# Surrogate-model predictions for possibly hypothetical materials

EuGdCuO4 [No. 107] by ML-r2SCAN+U → effective mass of electrons 2.15 m0
MnTi2SbO8 [Cmmm] by ML-r2SCAN → effective mass of electrons 2.61 m0
CuWO4 [No. 65] by ML-r2SCAN+U → effective mass of electrons 1.36 m0
CsH2VO4 [No. 2] by ML-r2SCAN → effective mass of electrons 11.8 m0
C5H4PtN2O5 [No. 4] by ML-r2SCAN+rVV10 → effective mass of electrons 4.3 m0
BaCd3TeSe2S [No. 2] by ML-r2SCAN+rVV10 → effective mass of electrons 0.212 m0
C14H9Cu2N5S2 [No. 4] by ML-r2SCAN+rVV10 → effective mass of electrons 5.2 m0
Sr2CoCuSe2F2 [No. 115] by ML-r2SCAN → effective mass of electrons 3.4 m0
Fe6SnS12 [No. 1] by ML-r2SCAN, without spin-orbit coupling, over all directions → effective mass of electrons 3.4 m0
RhMo3O12 [No. 1] by ML-r2SCAN+U → effective mass of electrons 8.3 m0
CsKSnBr6 [No. 149] by ML-r2SCAN+rVV10 → effective mass of electrons 1.18 m0
Se26H46O4 [No. 2] by ML-r2SCAN+rVV10 → effective mass of electrons 2.21 m0
CaMg3P8O16 [No. 128] by ML-r2SCAN+U → effective mass of electrons 2.43 m0
CaCu2O4 [No. 2] by ML-r2SCAN+U → effective mass of electrons 1.86 m0
CrSb(SeO3)4 [No. 14] by ML-r2SCAN+U → effective mass of electrons 1.38 m0
Ca5As3F [No. 140] by ML-r2SCAN → effective mass of electrons 0.66 m0
CoPSe [Pca21] by ML-r2SCAN+rVV10 → effective mass of electrons 1.67 m0
Li2HgSiSe2S2 [C2] by ML-r2SCAN → effective mass of electrons 0.33 m0
NaIn(SeO4)2 [No. 12] by ML-HSE06 with spin-orbit coupling where it matters, over all directions → effective mass of electrons 0.51 m0
Cs3Sb2Br9 [No. 164] by ML-r2SCAN+rVV10 → effective mass of electrons 0.44 m0
C14H8Cl2 [No. 64] by ML-r2SCAN+rVV10 → effective mass of electrons 2.9 m0
BaSi6N8 [No. 70] by ML-r2SCAN → effective mass of electrons 0.90 m0
CsZnVO4 [No. 11] by ML-r2SCAN → effective mass of electrons 9.2 m0
BaZnFe(PO4)2 [No. 2] by ML-r2SCAN+U → effective mass of electrons 0.66 m0